Neither calculated nor measured, every value below is a machine-learned model's estimate of what the named method would find. Some random noise has been added.

Evaluating the interfacial work of separation (both surfaces relaxed, impurity retained by the one that binds it more strongly) for Rh (001) on polar orthorhombic hafnia-type HfO2 (100) with Cl at 3.0 atoms per nm² between them (remark: not checked against measurements) with ML-r2SCAN gives 0.3 J m⁻².
For the relaxed separation work (lower of the values for leaving the impurity on the film or on the substrate) of a film of Re (0001) on tetragonal zirconia-type HfO2 (101) with F at 0.43 monolayer coverage at the interface (remark: this method failed a lab check: a work of adhesion's change between two substrates), ML-r2SCAN+rVV10 yields about 1.6 J m⁻².
The ML-r2SCAN+rVV10 result for the relaxed work of separation (impurity left on the energetically preferred surface) of CuAu (101) bonded to ZnF2 (110) with 3.2e14 atoms/cm² of Cl in between (remark: this method failed a lab check: a work of adhesion's change between two substrates) is about 0.61 J m⁻².
ML-r2SCAN+rVV10 | a layer of NiAl (110) on a substrate of baddeleyite-type HfO2 (111) with 1/2 ML of N sandwiched between them (remark: this method failed a lab check: a work of adhesion's change between two substrates) | film-substrate work of separation (including relaxation, with the impurity remaining on the surface where it is more stable) | 2.38 J m⁻²
The value we adopt for the ML-r2SCAN+rVV10 relaxed work of separation (cost per unit area of detaching the film, with the impurity on the more favourable face) of Ag (001) in contact with corundum-type Al2O3 (0001) across an interface containing 5.1 atoms of C per square nanometre (remark: this method failed a lab check: a work of adhesion's change between two substrates) is about 0.7 J m⁻².
When Cr (110) on NiGe (011) with F impurities at 1.3e15 cm⁻² between them (remark: not checked against measurements) is treated with ML-r2SCAN, the relaxed separation work (lower of the values for leaving the impurity on the film or on the substrate) is 0.12 J m⁻².
If you need the work of separation (relaxed, with the impurity staying on whichever surface gives the lower energy) for a layer of Pd (001) on a substrate of MoO2 (100) with 9.1 atoms/nm² of S sandwiched between them (remark: not checked against measurements), ML-r2SCAN gives 0.6 J m⁻².
For a system consisting of the Ni (001)/TiO2-ended SrTiO3 (001) stack with 13.2 atoms/nm² of N between the layers (remark: not checked against measurements), the ML-r2SCAN work of separation is 0.3 J m⁻².
Estimated interfacial work of separation for corundum-type Al2O3 (11-20) covered first with 8.4 atoms of Al per square nanometre and then with Cu (111) (remark: this method failed a lab check: a work of adhesion's change between two substrates) (ML-r2SCAN+rVV10): 1.60 J m⁻².
Next is YF3 (010) covered first with H at an areal density of 8.4 nm^-2 and then with La (001) (remark: this method failed a lab check: a work of adhesion's change between two substrates), where ML-r2SCAN+rVV10 puts the relaxed work of separation (impurity left on the energetically preferred surface) at 1.0 J m⁻².
System: NiAl (110) on NiSi (111) with Cl at 7.0 atoms per nm² trapped beneath the film (remark: not checked against measurements); functional: ML-r2SCAN; work of separation (relaxed, with the impurity staying on whichever surface gives the lower energy): 0.32 J m⁻².
With ML-r2SCAN, the interfacial work of separation for baddeleyite-type HfO2 (-111) coated with Rh (001), with H impurities at 1.4e15 cm⁻² at the boundary (remark: not checked against measurements) is 0.21 J m⁻².
The table lists the ML-r2SCAN+rVV10 work of separation after relaxation for Tl (0001) bonded to Na2O (111) with 3.3 S atoms per square nanometre in between (remark: this method failed a lab check: a work of adhesion's change between two substrates) as about 0.6 J m⁻².
The ML-r2SCAN prediction for the interfacial work of separation of Ag (111) on NiSi2 (111) with B at 3/4 monolayer coverage where the two meet (remark: not checked against measurements) is 1.19 J m⁻².
For the TiN (001)/polar orthorhombic hafnia-type ZrO2 (100) interface with an amount of B equivalent to 1/3 ML (remark: this method failed a lab check: a work of adhesion's change between two substrates), ML-r2SCAN+rVV10 gives the relaxed film-substrate work of separation as 2.30 J m⁻².
Method: ML-r2SCAN+rVV10; property: relaxed work of adhesion; structure: Os (0001) on CaF2 (111) with Ti at a coverage of 0.62 ML trapped beneath the film (remark: this method failed a lab check: a work of adhesion's change between two substrates); value: 1.4 J m⁻².
System: Ni (111) on VN (110) with 8.4 atoms/nm² of N trapped beneath the film (remark: not checked against measurements); functional: ML-r2SCAN; relaxed work of separation: 2.5 J m⁻².
In the case of baddeleyite-type HfO2 (111) coated with Ir (111), with an amount of Cr equivalent to 1/4 ML at the boundary (remark: this method failed a lab check: a work of adhesion's change between two substrates), the work of separation (relaxed separated slabs minus the joined interface, per unit area, with the impurity on its preferred side) from ML-r2SCAN+rVV10 is 1.7 J m⁻².
